Estimates, from a fitted model

# ML-estimated volume per atom [Å³]; ML-estimated elastic modulus E [GPa]; ML-estimated thermal conductivity [W/(m K)]
Er2Se4Sr: 26.9 73 1.64
CrPH2F10: 12.27 28.1 1.38
H5N9O5Re: 11.38 20.7 1.90
Ca1.2Ag0.8AlPbF9: 13.49 73 0.91
Al2Fe5Te3O15: 12.36 116 2.44
K2NaTlCl6: 27.6 21.8 0.82
Cs2AsTe4: 42.3 14.6 0.54
indium sulfide bromide: 27.1 31.7 1.79